formula, space group, method, remark, result
"interface of PbTiO3 with K0.5Na0.5Ta0.75Nb0.25O3, (001) orientation, at the in-plane lattice constant of SrSn0.5Ti0.5O3", -, an ML model of a dielectric-dependent hybrid+SOC, this method failed a lab check, conduction-band offset (second layer minus the first layer) 0.08 eV
Pb3Al on amorphous ZrO2, -, ML-r2SCAN meta-GGA, a learned potential made the glass; this method failed a lab check, metal gate effective work function 3.87 eV
ScAs3Se6, Cc, ML-r2SCAN+rVV10, -, predicted VBM–CBM gap 0.96 eV
Ga3Rh4Mg(013) surface, Pmmm, ML-r2SCAN meta-GGA, -, E_vac − EF 4.56 eV
Ta3Nb deposited on a-HfSiO4, -, ML-r2SCAN meta-GGA, a learned potential made the glass; this method failed a lab check, metal gate effective work function 4.12 eV
2L-CaGaSe3, -, ML-r2SCAN+rVV10, this method failed a lab check, ideal work of separation 0.277 J/m2
amorphous Fe67Ti33 oxynitride with 13% N, -, ML-r2SCAN+rVV10, a learned potential made the glass, E_form -2.25 eV atom⁻¹
Sc4Hf3Gd2O15, P1, ML-r2SCAN meta-GGA, -, high-frequency relative permittivity 4.40